Properties predicted by machine learning for possibly hypothetical materials.

1. Pd(001)–Mo-terminated Mo3Si(001) interface: ML-r2SCAN+rVV10 (remark: this method failed a lab check) separation work 4.5 J m-2
2. amorphous Ga90B10 oxynitride with 27% N: ML-r2SCAN+rVV10 (remark: a learned potential made the glass) energy of formation -1.6 eV/atom
3. La2 Nd2 O7 (P-3m1, No. 164): ML-HSE06 (remark: 4f levels left out) estimated VBM–CBM gap 4.5 eV
4. As6 Cl6 H12 N8 O2 Pb6 (P-1, No. 2): ML-r2SCAN+rVV10 hole effective mass 2.0 m0
5. B2 Fe4 Ta1 (Cmmm, No. 65), (130) face: ML-r2SCAN electron work function 4.6 eV
6. Pa2Fe6SnO14 (R-3m): ML-r2SCAN+U shear modulus μ 61 GPa
7. F5 Rb1 Sb1 Tl1 (Cmcm, No. 63): ML-HSE06 estimated VBM–CBM gap 5.3 eV
8. Cu2 O4 Ti1 (I-42m, No. 121): ML-r2SCAN+rVV10 direction-averaged phonon thermal conductivity of the isotopically pure crystal at 300 K from the Boltzmann transport equation with r2SCAN 9 W m⁻¹ K⁻¹
9. Sr impurity in Co at T = 400 K: ML-r2SCAN intergranular segregation free energy -2.0 eV
10. glassy Si23.2Ta8.7Ti2.8O49N16.3: an ML model of a learned potential density ρ 3.9 g/cm³
11. GeZn4 (I4/m), (110) surface: ML-r2SCAN+rVV10 surface energy σ 0.8 J m-2
12. As1 Lu2 P1 (P-4m2, No. 115), (112) face: ML-r2SCAN+rVV10 surface energy σ 1.2 J m-2
13. Ru(10-10)–1L PtTe2 interface: ML-r2SCAN+rVV10 unrelaxed work of adhesion 2.3 J m-2
14. Ca5 Fe4 Mn1 O10 (Fmmm, No. 69): ML-r2SCAN+U hole effective mass 1.9 m0
15. cubic Ir(100)/orthorhombic TaVO5(100): ML-r2SCAN+rVV10 with HSE06 band edges (remark: this method failed a lab check) n-type barrier height 0.2 eV
16. B1 Ca1 Gd1 O4 (Pnma, No. 62), (210) face: ML-r2SCAN VBM depth below vacuum 5.6 eV
17. glassy Al-Ga-Zr-Si-O (cation ratio Al:Ga:Zr:Si = 66:18:13:3): ML-r2SCAN with HSE06's shift (remark: a learned potential made the glass; this method failed a lab check) estimated optical band gap (Tauc) 5.4 eV
18. glassy Si32.9Ta1.7O55.5N9.8: ML-r2SCAN+rVV10 (remark: a learned potential made the glass) density ρ 2.7 g/cm³
19. Fe31Cu (Fm-3m): ML-r2SCAN estimated VBM–CBM gap 0.0 eV
20. Au2 C1 O1 Sc6 (Fm-3m, No. 225): ML-r2SCAN plasma frequency ωp 2.5 eV
21. glassy Te34.2Al3.4O40.6N21.9: an ML model of a learned potential density ρ 4.6 g/cm³
22. P-3m1 PtSe2(0001) on F-43m GaAs(111)B: ML-r2SCAN+rVV10 (remark: this method failed a lab check) ideal work of separation (W_sep) 0.5 J m-2
23. Ta2C on AlSb(110): ML-r2SCAN with HSE06 band edges (remark: this method failed a lab check) n-type barrier height 0.7 eV
24. SrSn0.25Zr0.75O3/CaHfO3 heterostructure, coherently strained to (001)-oriented KTaO3: an ML model of a dielectric-dependent hybrid + SOC (remark: this method failed a lab check) valence band offset ΔEv (positive if lower in CaHfO3) -0.2 eV